{"formula": "Ga2Sn4Po5Mo2", "sg": "P1", "case": "molybdenum–tin anti-site defect pair, charge: 0", "xc": "ML-r²SCAN", "energy to exchange two nearby atoms [eV]": 3.06}
{"formula": "Ti9CoCuNi3", "sg": "P1", "case": "cobalt–copper anti-site defect pair, charge: 0", "xc": "ML-r²SCAN", "energy to exchange two nearby atoms [eV]": -0.17}
{"formula": "Fe2Al3", "sg": "P4132", "case": "Al and Fe on each other's sites, charge: 0", "xc": "ML-r²SCAN", "energy to exchange two nearby atoms [eV]": 0.75}
{"formula": "La3Ni4Ga4", "sg": "I-4", "case": "Ga and Ni on each other's sites, charge: 0", "xc": "ML-r²SCAN", "energy to exchange two nearby atoms [eV]": 0.73}